Surrogate-model predictions

compound & method & work of separation per unit area [J m-2] \\
\hline
Im-3m Nb(100) on Fm-3m Au(111) & estimated r²SCAN+rVV10 & 3.84 \\
I-4 Ni3P(101) on P6/mmm ZrB2(10-11) & estimated r²SCAN+rVV10 & 3.85 \\
P6/mmm LaGa2(0001) on Pm-3m TaIr3(100) & estimated r²SCAN+rVV10 & 3.98 \\
MoSi2(110)/ScAs(100) & estimated r²SCAN+rVV10 & 2.08 \\